Machine-learning estimates, not calculations

crystal & system & functional & migration barrier [eV] \\
\hline
diamond & W_C + V_C complex with charge -2 & ML-r2SCAN & 7.41 \\
tetragonal ZrO2 & Si_i, q = +2 & estimated r2SCAN & 1.81 \\